Within ML-r2SCAN+rVV10 with HSE06 band edges, Pd(111)/GeO2(110) (rutile structure) is found to have a Schottky barrier height for electrons of 0.92 eV.